compound, symmetry, functional, elastic stiffness C66 [GPa]
orthorhombic GeRuTi, Pnma, ML-DFT (r2SCAN), 99.2
orthorhombic Ca3N3Rh, Cmcm, ML-DFT (r2SCAN), 50.2
monoclinic InLaSr2Te4, P2/m, ML-r2SCAN+rVV10, 20.7
monoclinic Fe5O24P6Zn2, P21/c, ML-r2SCAN+U, 49.5
orthorhombic AsNi2, Pmmn, ML-DFT (r2SCAN), 47.9
tetragonal MnSi2U, P4/nmm, ML-DFT (r2SCAN), 91.5
Zr4NbTe3, Cmme, ML-DFT (r2SCAN), 48.3
orthorhombic Mg3O5Sr2, Pmmm, ML-DFT (r2SCAN), 96.4
orthorhombic CuLa2Zn3, Fmmm, ML-DFT (r2SCAN), 18.4
orthorhombic Au2Ca5Pt2, Cmce, ML-DFT (r2SCAN), 23.6
S3Cu, I4/mmm, ML-DFT (r2SCAN), 38.5
monoclinic Te5V2Y, C2/m, ML-DFT (r2SCAN), 22.3
tetragonal LaNiO3PSr2, P4/nmm, ML-DFT (r2SCAN), 61.2
Si2PdRu, P4/mmm, ML-DFT (r2SCAN), 83.0
monoclinic Al4Cu2Sr3, C2/m, ML-DFT (r2SCAN), 26.6
orthorhombic SSe2Y2, Immm, ML-r2SCAN+rVV10, 34.8